{"compound": "Ca₂ScHfAs₄", "space_group": "P4/nmm, tetragonal", "method": "ML-DFT (r2SCAN)", "bare plasma frequency ωpl [eV]": 3.42}
{"compound": "CaTi0.75Ge0.25O3/Ba0.5Ca0.5SnO3 on KTaO3(001)", "method": "an ML model of a dielectric-dependent hybrid + spin-orbit coupling", "remark": "this method failed a lab check", "CBO (Ba₀.₅Ca₀.₅SnO₃ − CaTi₀.₇₅Ge₀.₂₅O₃) [eV]": -0.29}
{"compound": "Co₂Ru₄Cu", "space_group": "C2/m, monoclinic", "method": "ML-hybrid DFT (HSE06)", "predicted band gap Eg [eV]": 0.00}
{"compound": "Li₃Ta₂VWO₉", "space_group": "Pma2, orthorhombic", "method": "ML-DFT-PBEsol", "rigidity modulus [GPa]": 92}
{"compound": "Ca₂ZnSb", "space_group": "I4mm, tetragonal", "method": "ML-r2SCAN+rVV10", "formation energy [eV per atom]": -0.77}
{"compound": "BaZrO3/Sr0.5Ba0.5HfO3 on KTaO3(001)", "method": "an ML model of a dielectric-dependent hybrid + spin-orbit coupling", "remark": "this method failed a lab check", "CBO (Sr₀.₅Ba₀.₅HfO₃ − BaZrO₃) [eV]": 0.73}
{"compound": "monolayer palladium diselenide supported on gold (110)", "method": "ML-r2SCAN+rVV10 with HSE06 band edges", "remark": "this method failed a lab check", "n-type Schottky barrier height [eV]": 0.80}
{"compound": "Ta₂NbSb (210) surface", "space_group": "P4/nmm, tetragonal", "method": "ML-DFT (r2SCAN)", "γ_surf [J m-2]": 1.57}
{"compound": "Bi-Zn-Ti-Si-O glass (cation ratio Bi:Zn:Ti:Si = 76:9:9:6)", "method": "ML-r2SCAN+rVV10", "remark": "a learned potential made the glass", "Young modulus [GPa]": 49.6}
{"compound": "Se-Te-As glass (19 at.% Te and 12 at.% As, balance Se)", "method": "ML-r2SCAN+rVV10", "remark": "a learned potential made the glass", "dens. [g/cm^3]": 4.64}
{"compound": "BaMg(ZrO₃)₂ (100) surface", "space_group": "Pa3̄, cubic", "method": "ML-DFT (r2SCAN)", "ionization potential (IP) [eV]": 4.98}
{"compound": "MgSiN₂", "space_group": "C2/m, monoclinic", "method": "ML-DFT (r2SCAN)", "high-frequency dielectric constant ε∞ (r2SCAN)": 4.07}
{"compound": "AgPbPuO₅", "space_group": "C2/c, monoclinic", "system": "pair of Pb_Ag and Ag_Pb antisite defects, charge: 0", "method": "ML-DFT (r2SCAN)", "formation energy of a pair of neighbouring anti-site defects [eV]": 0.81}
{"compound": "SrRu2O6", "space_group": "P-31m", "method": "ML-r2SCAN, with HSE06's ε∞", "static k value": 17.2}
{"compound": "Sr2ZrO4", "space_group": "I4/mmm", "system": "(110) surface", "method": "ML-r2SCAN+rVV10", "ionization potential (IP) [eV]": 5.74}
{"compound": "YAu/silicon (111) Schottky contact, with interfacial Mg", "method": "ML-r2SCAN with HSE06 band edges", "remark": "this method failed a lab check", "n-type Schottky barrier height [eV]": 0.37}
{"compound": "Rb₃NaBaCl₆", "space_group": "R3̄c, rhombohedral", "method": "ML-r2SCAN+rVV10", "compression modulus [GPa]": 19.3}
{"compound": "omega-phase Ti", "system": "dilute solid solution of scandium", "method": "ML-DFT (r2SCAN)", "solution energy relative to the elemental solute [eV]": 0.42}
{"compound": "Li₃Ti₄Pd₂Pt₂Al₃Sn", "space_group": "P1̄, triclinic", "method": "ML-r2SCAN+rVV10", "compression modulus [GPa]": 136}
{"compound": "ZnₓCd₁₋ₓSe (x = 0.8125)/InAs₁₋ₓPₓ (x = 0.625) grown on Ge(110)", "method": "ML-HSE06 + spin-orbit coupling", "remark": "this method failed a lab check", "CBO (InAs₀.₃₇₅P₀.₆₂₅ − Zn₀.₈₁₂₅Cd₀.₁₈₇₅Se) [eV]": -0.28}
{"compound": "amorphous Ge31Te41Se28", "method": "ML-DFT (r2SCAN)", "remark": "a learned potential made the glass", "low-frequency dielectric constant": 17.0}
{"compound": "monolayer WSSe (Se side down) on Hf(0001)", "method": "ML-r2SCAN+rVV10 with HSE06 band edges", "remark": "this method failed a lab check", "n-type Schottky barrier height [eV]": 0.75}
{"compound": "Ca₃La₄Sc₆Se₁₈", "space_group": "C2/m, monoclinic", "system": "substitutional vanadium on the Sc site", "method": "ML-hybrid DFT (HSE06)", "remark": "further charges may be stable", "charge-state transition level (+1/0) referenced to the VBM [eV]": 0.11}
{"compound": "Hf-W glass (41 at.% W, balance Hf)", "method": "ML-DFT (r2SCAN)", "remark": "a learned potential made the glass", "ΔE_form [eV per atom]": 0.21}